Machine-learning estimates, not calculations

ML-r2SCAN+rVV10 run on molybdenum monoboride (001) (I41/amd) grown on lithium(100) (Im-3m) finished: work of separation = 2.11 J/m²
ML-r2SCAN+rVV10 run on Pd7Se4(110) (P21212) grown on molybdenum disulfide (0001) (R3m) (remark: this method failed a lab check: work of separation) finished: work of separation = 0.71 J/m²
ML-r2SCAN+rVV10 run on holmium arsenide (100) (Fm-3m) grown on tantalum nitride (10-10) (P-6m2) finished: work of separation = 1.39 J/m²
ML-r2SCAN+rVV10 run on aluminum(100) (Fm-3m) grown on zinc pyrovanadate (110) (C2/m) (remark: this method failed a lab check: work of separation) finished: work of separation = 1.23 J/m²
ML-r2SCAN+rVV10 run on sodium(110) (Im-3m) grown on barium magnesium fluoride (010) (Cmc21) (remark: this method failed a lab check: work of separation) finished: work of separation = 0.38 J/m²
ML-r2SCAN+rVV10 run on Ir3Si4(100) (Pnma) grown on HfIr3(100) (Pm-3m) finished: work of separation = 5.6 J/m²
ML-r2SCAN+rVV10 run on diyttrium carbide (10-14) (R-3m) grown on nickel monoaluminide (110) (Pm-3m) finished: work of separation = 2.24 J/m²
ML-r2SCAN+rVV10 run on P63/mmc Nb4AlC3(0001) on F-43m InP(111)A (remark: this method failed a lab check: work of separation) finished: work of separation = 3.06 J/m²
ML-r2SCAN+rVV10 run on Pt3Sn(111) deposited on tantalum pentoxide (100) (remark: this method failed a lab check: a work of adhesion's change between two substrates) finished: work of separation = 0.92 J/m²
ML-r2SCAN+rVV10 run on tantalum(100) (Im-3m) grown on barium sulfide (100) (Fm-3m) (remark: this method failed a lab check: work of separation) finished: work of separation = 1.09 J/m²
ML-r2SCAN+rVV10 run on strontium(001) deposited on O-terminated PdCoO2(0001) (remark: this method has passed no lab check, and failed one on pairs that react) finished: work of separation = 4.45 J/m²
ML-r2SCAN+rVV10 run on Cmcm ZrSi(010) on Pnma IrGe(001) finished: work of separation = 2.92 J/m²
ML-r2SCAN+rVV10 run on P4/nmm Ta2Se(001) on Fd-3m MgIn2S4(100) (remark: this method failed a lab check: work of separation) finished: work of separation = 0.33 J/m²
ML-r2SCAN+rVV10 run on vanadium(110) (Im-3m) grown on barium zinc oxysulfide (110) (Cmcm) (remark: this method failed a lab check: work of separation) finished: work of separation = 2.93 J/m²
ML-r2SCAN+rVV10 run on Fm-3m Cu(111) on Fddd RuAl2(111) (remark: this method failed a lab check: work of separation) finished: work of separation = 2.99 J/m²
ML-r2SCAN+rVV10 run on tetrapalladium sulfide (100) (P-421c) grown on rubidium selenide (110) (Fm-3m) (remark: this method failed a lab check: work of separation) finished: work of separation = 1.07 J/m²